Predictions of a model fitted to DFT for materials that may not exist (not calculations):

[ML-r²SCAN+rVV10] bilayer NbOsSe4 (remark: this method failed a lab check): work of separation = 0.366 J/m²
[ML-r²SCAN+rVV10] bilayer CrAgP2Se6 (remark: this method failed a lab check): work of separation = 0.262 J/m²
[ML-r²SCAN+rVV10] 2L-CuV (remark: this method failed a lab check): work of separation = 0.407 J/m²
[ML-r²SCAN+rVV10] bilayer WTeSe4 (remark: this method failed a lab check): work of separation = 0.313 J/m²
[ML-r²SCAN+rVV10] bilayer Ta3PBr7 (remark: this method failed a lab check): work of separation = 0.251 J/m²
[ML-r²SCAN+rVV10] 2L-MnSb₂Te₄ (remark: this method failed a lab check): work of separation = 0.314 J/m²
[ML-r²SCAN+rVV10] bilayer Zr3Se2 (remark: this method failed a lab check): work of separation = 0.451 J/m²
[ML-r²SCAN+rVV10] bilayer HgSbSe3 (remark: this method failed a lab check): work of separation = 0.366 J/m²